Surrogate-model predictions

CaTi2O4(010)/NbB(010) interface by surrogate r2SCAN+rVV10 -> work of separation (WoS) 3.73 J/m²
Li2CeP2(10-11)/MgO(100) interface by surrogate r2SCAN+rVV10 -> work of separation (WoS) 0.56 J/m²
TaN-terminated Ta2N(−12−11) with a Na(110) overlayer by surrogate r2SCAN+rVV10 (remark: this method has passed no lab check, and failed one on pairs that react) -> interfacial cleavage energy 1.21 J/m²
PtSe2(0001)/RbTbSe2(10-11) interface by surrogate r2SCAN+rVV10 (remark: this method failed a lab check: work of separation) -> work of separation (WoS) 0.27 J/m²